Rough figures, taken from calculations and perturbed at random

1. InGaZnO4 [P2/m], V_Zn defect in the first coordination shell of a vacancy left by a missing Zn atom, an ordered alloy: approximate HSE06 (remark: v_Zn–v_Zn(0) can rearrange into a lower defect; v_Zn–v_Zn can rearrange into a lower defect; the host may rearrange around v_Zn(+1); a lower state of v_Zn(+1) may be missing) fixed-charge binding energy for v_Zn(-1) + v_Zn(+1) → v_Zn–v_Zn(0) 1.77 eV
2. h-BN [P63/mmc], nearest-neighbour pair of C occupying one N site and B at a site normally held by N: approximate HSE06 (remark: B_N–C_N(+3) may not be converged; B_N(+1) may not be converged) complex binding energy for total charge +3 1.81 eV